Machine-learning estimates (not calculations):

ML-r2SCAN+rVV10 with HSE06 band edges run on Fe(110)/BiOI monolayer (remark: this method failed a lab check) finished: Ec − EF at the interface = -0.60 eV
ML-r2SCAN+rVV10 with HSE06 band edges run on NiSi2(110)/WS2 monolayer (remark: this method failed a lab check) finished: Ec − EF at the interface = 1.01 eV
ML-r2SCAN+rVV10 with HSE06 band edges run on monolayer MoS2 on W(100) (remark: this method failed a lab check) finished: Ec − EF at the interface = 0.82 eV
ML-r2SCAN+rVV10 with HSE06 band edges run on PdBi2/WSSe monolayer (S side down) (remark: this method failed a lab check) finished: Ec − EF at the interface = 0.26 eV
ML-r2SCAN+rVV10 with HSE06 band edges run on monolayer PtTe2 on As(0001) (remark: this method failed a lab check) finished: Ec − EF at the interface = 0.44 eV
ML-r2SCAN+rVV10 with HSE06 band edges run on graphite/SnS2 monolayer (remark: this method failed a lab check) finished: Ec − EF at the interface = 0.25 eV
ML-r2SCAN+rVV10 with HSE06 band edges run on Cu(110)/ZrS3 monolayer (remark: this method failed a lab check) finished: Ec − EF at the interface = 0.22 eV
ML-r2SCAN+rVV10 with HSE06 band edges run on In(101)/Bi2Te3 monolayer (remark: this method failed a lab check) finished: Ec − EF at the interface = -0.78 eV
ML-r2SCAN+rVV10 with HSE06 band edges run on Ni(100)/BiOCl monolayer (remark: this method failed a lab check) finished: Ec − EF at the interface = -0.33 eV
ML-r2SCAN+rVV10 with HSE06 band edges run on monolayer SnSe2 on TaN(110) (remark: this method failed a lab check) finished: Ec − EF at the interface = 0.22 eV
ML-r2SCAN+rVV10 with HSE06 band edges run on monolayer MoS2 on NbS2 (remark: this method failed a lab check) finished: Ec − EF at the interface = 1.74 eV
ML-r2SCAN+rVV10 with HSE06 band edges run on HfTe2/PbI2 monolayer (remark: this method failed a lab check) finished: Ec − EF at the interface = 0.64 eV